Calculated results with some random noise added

approximate HSE06 hybrid DFT predicts that a missing N atom adjacent to an In dopant on a Ga site in wurtzite gallium(III) nitride has a pair binding energy (energy released on pairing) for In_Ga^× + v_N^•• -> (In_Ga–v_N)^•• of 0.43 eV.
approximate r2SCAN meta-GGA predicts that migration of the Sn interstitial in ordered crystalline indium gallium zinc oxide (P2/m) (2+ charge state) (remark: r2SCAN's barrier changed by -0.48 eV from the smaller supercell to the larger, so it may not be converged in the cell's size; In r2SCAN a form with the displaced host atom further from the guest, or the host further rearranged, lies up to 0.3 eV below the lowest compact form) has an E_m along [0 1 0] of 1.18 eV.
approximate HSE06 hybrid DFT predicts that Sc on Al's site next to a vacancy of N in wurtzite AlN (P63mc) has a (+/0) charge transition level above the VBM of 3.84 eV.
approximate HSE06 hybrid DFT predicts that substitutional Pt adjacent to substitutional Bi in diamond cubic elemental silicon (remark: at or just beyond a band edge in HSE06) has a (2+/+) charge transition level above the VBM of 0.12 eV.
approximate r2SCAN meta-GGA predicts that Sb migration by the interstitial mechanism in GeO2 (P42/mnm) (rutile, charge +5) has an E_m along [0 1 0] of 2.28 eV.
approximate HSE06 hybrid DFT predicts that interstitial Li adjacent to a Lu dopant on a Hf site in baddeleyite-type hafnium dioxide has a (+/0) charge transition level above the VBM of 0.25 eV.
approximate HSE06 hybrid DFT predicts that a Si dopant on a Ga site adjacent to a Cl dopant on an O site in beta-gallia (remark: at or just beyond a band edge in HSE06) has a (2+/0) charge transition level below the CBM of -0.13 eV.
approximate HSE06 hybrid DFT predicts that Ca on Y's site next to Hf on Y's site in cubic Y2O3 (Ia-3) has a (0/−) charge transition level above the VBM of 5.28 eV.
approximate HSE06 hybrid DFT predicts that a missing Al atom adjacent to a Hf dopant on an Al site in theta-aluminium oxide (remark: v_Al(-3) may not be converged) has a pair binding energy (energy released on pairing) for Hf_Al^• + v_Al′′′ -> (Hf_Al–v_Al)′′ of 1.45 eV.
approximate r2SCAN meta-GGA gives Zr migration by the vacancy mechanism in AlAs (F-43m) (zinc-blende, on Al's site, paired with a vacancy of Al, charge -2) a ΔE_m for 3D migration of 2.27 eV.
approximate r2SCAN meta-GGA predicts that K migration by the interstitial mechanism in CdTe (F-43m) (zinc-blende, charge +1) has a ΔE_m for 3D migration of 1.13 eV.
approximate HSE06 hybrid DFT predicts that a C dopant on a B site adjacent to a Be dopant on a B site in cubic boron nitride has a pair binding energy (energy released on pairing) for Be_B′ + C_B^• -> (Be_B–C_B)^× of 0.88 eV.